Machine-learning estimates (not simulated directly).

Calculations on TlMnPCl6 (P312) with ML-HSE06 hybrid DFT yield an estimated band gap of 3.35 eV.
With ML-r2SCAN meta-GGA, we obtain for a dilute In solute in Ge (I41/amd) an E_sol relative to the pure solute element of 0.65 eV.
Calculations on AgIn2AsTe2 (I-4m2) with ML-HSE06+D3 yield a heat of formation of -0.32 eV per atom.
Calculations on a H interstitial in CaAs2 (P43212, No. 96) (in the growth that favours it most) with ML-r²SCAN with HSE06 band edges (remark: further charges may be stable) yield a defect formation enthalpy with the Fermi energy at midgap of 1.42 eV.
With ML-r2SCAN meta-GGA, we obtain for Li2BiSbTe4 (P21/m) a high-frequency dielectric constant ε∞ of 15.2.
With ML-r²SCAN+rVV10, we obtain for monolayer Bi2Te3 on 1T-TaS2 a work of adhesion W_adh for rigid separation of 0.28 J m-2.
With ML-r²SCAN with HSE06's shift, we obtain for amorphous Zr88Zn12 oxide (remark: a learned potential made the glass; this method failed a lab check) an estimated Tauc bandgap Eg of 5.07 eV.
Calculations on the (10-13) facet of TaNbCH (P3m1, No. 156) with ML-r2SCAN meta-GGA yield a surface energy γ of 2.24 J m-2.